Learned estimates of DFT results for known or invented materials (not simulated directly)

| Compound | Theory | Remark | Result |
|---|---|---|---|
| PbSnO3–NaSbO3 heterointerface (substrate: Y0.5Bi0.5ScO3(001)) | an ML model of a dielectric-dependent hybrid+SOC | this method failed a lab check | valence-band edge of PbSnO3 above that of NaSbO3 1.16 eV |
| AgNbO3–YInO3 heterointerface (substrate: BaHf0.25Ti0.75O3(001)) | an ML model of a dielectric-dependent hybrid+SOC | this method failed a lab check | valence-band edge of AgNbO3 above that of YInO3 0.74 eV |
| KNbO3/NaTaO3 on LaAlO3(001) | an ML model of a dielectric-dependent hybrid+SOC | this method failed a lab check | valence-band edge of KNbO3 above that of NaTaO3 0.41 eV |
| LaInO3/LaAl0.25Lu0.75O3 on KNbO3(001) | an ML model of a dielectric-dependent hybrid+SOC | this method failed a lab check | valence-band edge of LaInO3 above that of LaAl0.25Lu0.75O3 -0.28 eV |
| BaSnO3–LaScO3 heterointerface (substrate: CaZrO3(001)) | an ML model of a dielectric-dependent hybrid+SOC | this method failed a lab check | valence-band edge of BaSnO3 above that of LaScO3 -0.72 eV |
| β-(Al0.375Ga0.625)2O3–β-(Al0.625Ga0.375)2O3 heterointerface (substrate: β-AlGaO3(001)) | an ML model of a dielectric-dependent hybrid+SOC | this method failed a lab check | valence-band edge of β-Al0.75Ga1.25O3 above that of β-Al1.25Ga0.75O3 0.13 eV |
| KTa0.25Sb0.75O3–KTaO3 heterointerface (substrate: Sr0.5Pb0.5TiO3(001)) | an ML model of a dielectric-dependent hybrid+SOC | this method failed a lab check | valence-band edge of KTa0.25Sb0.75O3 above that of KTaO3 -0.37 eV |
| β-Al0.75In0.5Ga0.75O3–β-(Al0.25Ga0.75)2O3 heterointerface (substrate: β-Al0.5In0.25Ga1.25O3(010)) | an ML model of a dielectric-dependent hybrid+SOC | this method failed a lab check | valence-band edge of β-Al0.75In0.5Ga0.75O3 above that of β-Al0.5Ga1.5O3 -0.04 eV |
| K0.5Ag0.5TaO3–Ba0.5Pb0.5TiO3 heterointerface (substrate: SrTiO3(001)) | an ML model of a dielectric-dependent hybrid+SOC | this method failed a lab check | valence-band edge of K0.5Ag0.5TaO3 above that of Ba0.5Pb0.5TiO3 -0.79 eV |
| SrHf0.25Ti0.75O3–AgTaO3 heterointerface (substrate: SrTiO3(001)) | an ML model of a dielectric-dependent hybrid+SOC | this method failed a lab check | valence-band edge of SrHf0.25Ti0.75O3 above that of AgTaO3 -0.55 eV |
| PbSn0.5Ti0.5O3–YAl0.5Lu0.5O3 heterointerface (substrate: K0.5Na0.5TaO3(001)) | an ML model of a dielectric-dependent hybrid+SOC | this method failed a lab check | valence-band edge of PbSn0.5Ti0.5O3 above that of YAl0.5Lu0.5O3 0.64 eV |
| LaAl0.5Sc0.5O3–Y0.5Bi0.5Al0.25Sc0.75O3 heterointerface (substrate: CaHf0.75Ti0.25O3(001)) | an ML model of a dielectric-dependent hybrid+SOC | this method failed a lab check | valence-band edge of LaAl0.5Sc0.5O3 above that of Y0.5Bi0.5Al0.25Sc0.75O3 -1.07 eV |
| PbTiO3–Ba0.5Sr0.5Hf0.25Ti0.75O3 heterointerface (substrate: PbHf0.25Ti0.75O3(001)) | an ML model of a dielectric-dependent hybrid+SOC | this method failed a lab check | valence-band edge of PbTiO3 above that of Ba0.5Sr0.5Hf0.25Ti0.75O3 1.05 eV |
| NaTa0.75Nb0.25O3–NaNbO3 heterointerface (substrate: SrTiO3(001)) | an ML model of a dielectric-dependent hybrid+SOC | this method failed a lab check | valence-band edge of NaTa0.75Nb0.25O3 above that of NaNbO3 -0.12 eV |
| La0.5Y0.5Al0.75Sc0.25O3–PbSnO3 heterointerface (substrate: YLuO3(001)) | an ML model of a dielectric-dependent hybrid+SOC | this method failed a lab check | valence-band edge of La0.5Y0.5Al0.75Sc0.25O3 above that of PbSnO3 -0.61 eV |
| β-Al0.25In0.25Ga1.5O3–β-(In0.125Ga0.875)2O3 heterointerface (substrate: β-AlIn0.25Ga0.75O3(010)) | an ML model of a dielectric-dependent hybrid+SOC | this method failed a lab check | valence-band edge of β-Al0.25In0.25Ga1.5O3 above that of β-In0.25Ga1.75O3 0.05 eV |
| CaZrO3/Ba0.5Pb0.5SnO3 on KTaO3(001) | an ML model of a dielectric-dependent hybrid+SOC | this method failed a lab check | valence-band edge of CaZrO3 above that of Ba0.5Pb0.5SnO3 -0.55 eV |
| K0.5Ag0.5TaO3–K0.5Na0.5Ta0.25Nb0.75O3 heterointerface (substrate: LaScO3(001)) | an ML model of a dielectric-dependent hybrid+SOC | this method failed a lab check | valence-band edge of K0.5Ag0.5TaO3 above that of K0.5Na0.5Ta0.25Nb0.75O3 0.01 eV |
| BiScO3–BaZr0.5Ti0.5O3 heterointerface (substrate: LaAl0.25Sc0.75O3(001)) | an ML model of a dielectric-dependent hybrid+SOC | this method failed a lab check | valence-band edge of BiScO3 above that of BaZr0.5Ti0.5O3 0.93 eV |
| KTa0.5Nb0.5O3/BiScO3 on SrTiO3(001) | an ML model of a dielectric-dependent hybrid+SOC | this method failed a lab check | valence-band edge of KTa0.5Nb0.5O3 above that of BiScO3 -1.01 eV |
| Y0.5Bi0.5ScO3–SrSnO3 heterointerface (substrate: LaScO3(001)) | an ML model of a dielectric-dependent hybrid+SOC | this method failed a lab check | valence-band edge of Y0.5Bi0.5ScO3 above that of SrSnO3 1.51 eV |
| BaTiO3–LaGaO3 heterointerface (substrate: SrTiO3(001)) | an ML model of a dielectric-dependent hybrid+SOC | this method failed a lab check | valence-band edge of BaTiO3 above that of LaGaO3 0.43 eV |
| La0.5Y0.5ScO3–SrTiO3 heterointerface (substrate: NaNbO3(001)) | an ML model of a dielectric-dependent hybrid+SOC | this method failed a lab check | valence-band edge of La0.5Y0.5ScO3 above that of SrTiO3 -0.16 eV |
| SrZrO3–La0.5Y0.5ScO3 heterointerface (substrate: Sr0.5Ca0.5HfO3(001)) | an ML model of a dielectric-dependent hybrid+SOC | this method failed a lab check | valence-band edge of SrZrO3 above that of La0.5Y0.5ScO3 -0.59 eV |